Rough figures, taken from calculations and perturbed at random

{"formula": "Al2O3", "sg": "C2/m", "case": "Si migration by the interstitial mechanism, θ-phase, charge 0", "xc": "approximate r2SCAN", "migration energy barrier along the [0 1 0] direction [eV]": 0}
{"formula": "tetragonal zirconia", "sg": "P4₂/nmc", "case": "boron hopping between interstitial positions, +3 charge state", "xc": "approximate HSE06", "remark": "With this defect the whole of the smaller supercell can distort from the tetragonal structure, and fall in r2SCAN by 0.2 eV", "migration barrier in the (0 0 1) plane [eV]": 1.16}
{"formula": "HfSiO4", "sg": "I41/amd", "case": "Au migration by the interstitial mechanism, zircon-type, charge +1", "xc": "approximate r2SCAN", "migration energy barrier along the [0 0 1] direction [eV]": 0.45}
{"formula": "zinc-blende cadmium telluride", "sg": "F4̄3m", "case": "nickel–vacancy pair moving on the cadmium sublattice, -2 charge state, unpaired electrons: 2", "xc": "approximate r2SCAN", "E_m (3D) [eV]": 0.9}
{"formula": "rhombohedral lithium tantalate", "sg": "R3c", "case": "boron hopping between interstitial positions, +3 charge state", "xc": "approximate r2SCAN", "migration energy barrier along the [1 2 1̄] direction [eV]": 0.91}
{"formula": "zinc-blende gallium phosphide", "sg": "F4̄3m", "case": "yttrium–vacancy pair moving on the gallium sublattice, -3 charge state", "xc": "approximate HSE06", "E_m (3D) [eV]": 2.82}
{"formula": "fluorite-type calcium fluoride", "sg": "Fm3̄m", "case": "zirconium hopping between interstitial positions, +2 charge state, unpaired electrons: 2", "xc": "approximate HSE06", "remark": "r2SCAN's barrier changed by -0.58 eV from the smaller supercell to the larger, so it may not be converged in the cell's size; The lowest form's or the saddle's largest moves, in the smaller cell and then in HSE06, add up to over 0.8 Å, so HSE06's value is less sure", "E_m (3D) [eV]": 2.88}
{"formula": "ZnTe", "sg": "F-43m", "case": "P migration by the vacancy mechanism, zinc-blende, on Te's site, paired with a vacancy of Te, charge +1", "xc": "approximate r2SCAN", "E_m (3D) [eV]": 2.19}
{"formula": "zinc-blende ZnS", "sg": "F4̄3m", "case": "boron hopping between interstitial positions, -1 charge state", "xc": "approximate r2SCAN", "E_m (3D) [eV]": 0.84}
{"formula": "diamond-cubic silicon", "sg": "Fd3̄m", "case": "boron–vacancy pair moving on the silicon sublattice, neutral, unpaired electrons: 1", "xc": "approximate HSE06", "E_m (3D) [eV]": 2.62}
{"formula": "Y2O3", "sg": "Ia-3", "case": "Zn migration by the interstitial mechanism, bixbyite, charge +2", "xc": "approximate r2SCAN", "E_m (3D) [eV]": 0.67}
{"formula": "3C-silicon carbide", "sg": "F4̄3m", "case": "silver hopping between interstitial positions, +1 charge state", "xc": "approximate r2SCAN", "E_m (3D) [eV]": 1.49}
{"formula": "wurtzite zinc oxide", "sg": "P6₃mc", "case": "sulfur hopping between interstitial positions, neutral", "xc": "approximate HSE06", "E_m (3D) [eV]": 0.99}
{"formula": "polar orthorhombic hafnium oxide", "sg": "Pca2₁", "case": "arsenic hopping between interstitial positions, -1 charge state", "xc": "approximate r2SCAN", "migration energy barrier along the [1 0 0] direction [eV]": 0.98}
{"formula": "orthorhombic disilicon dinitride oxide", "sg": "Cmc2₁", "case": "arsenic hopping between interstitial positions, -1 charge state", "xc": "approximate r2SCAN", "migration energy barrier along the [0 0 1] direction [eV]": 0.37}
{"formula": "garnet YAG", "sg": "Ia3̄d", "case": "carbon–vacancy pair moving on the oxygen sublattice, neutral", "xc": "approximate r2SCAN", "E_m (3D) [eV]": 2.59}
{"formula": "zinc-blende gallium antimonide", "sg": "F4̄3m", "case": "zirconium hopping between interstitial positions, +2 charge state, unpaired electrons: 2", "xc": "approximate r2SCAN", "remark": "If the spin changes on the way, to 0 unpaired electrons, the barrier in r2SCAN could be as low as 1.59 eV", "E_m (3D) [eV]": 1.5}
{"formula": "α-quartz germanium dioxide", "sg": "P3₁21", "case": "tungsten hopping between interstitial positions, +2 charge state", "xc": "approximate HSE06", "remark": "r2SCAN's barrier changed by +0.51 eV from the smaller supercell to the larger, so it may not be converged in the cell's size; In r2SCAN a form with the displaced host atom further from the guest, or the host further rearranged, lies up to 0.1 eV below the lowest compact form", "migration energy barrier along the [0 0 1] direction [eV]": 1.69}
{"formula": "ordered zinc-blende Si₀.₅Ge₀.₅", "sg": "F4̄3m", "case": "tin hopping between interstitial positions, +2 charge state", "xc": "approximate r2SCAN", "remark": "In r2SCAN, at the highest saddle, a mostly empty level lies below the host's valence edge, so the defect may not quite hold this charge there; At the highest saddle the closed shell isn't the lowest electronic state", "E_m (3D) [eV]": 1.68}
{"formula": "C54 titanium disilicide", "sg": "Fddd", "case": "arsenic–vacancy pair moving on the silicon sublattice", "xc": "approximate r2SCAN", "migration energy barrier along the [3 1̄ 0] direction [eV]": 0.8}
{"formula": "bixbyite scandium oxide", "sg": "Ia3̄", "case": "indium hopping between interstitial positions, +1 charge state", "xc": "approximate HSE06", "E_m (3D) [eV]": 1.53}
{"formula": "rutile titanium dioxide", "sg": "P4₂/mnm", "case": "silver hopping between interstitial positions, +1 charge state", "xc": "approximate HSE06", "migration energy barrier along the [0 0 1] direction [eV]": 0.25}
{"formula": "rhombohedral yttrium oxyfluoride", "sg": "R3̄m", "case": "iron hopping between interstitial positions, +1 charge state, unpaired electrons: 3", "xc": "approximate HSE06", "migration barrier in the (0 0 1) plane [eV]": 2.57}
{"formula": "diamond-cubic carbon", "sg": "Fd3̄m", "case": "aluminum hopping between interstitial positions, +3 charge state", "xc": "approximate r2SCAN", "E_m (3D) [eV]": 1.65}